Machine-learning estimates, not calculations

{"formula": "YGe(010)/Ag(110)", "xc": "surrogate r²SCAN+rVV10", "work of separation [J/m²]": 2.14}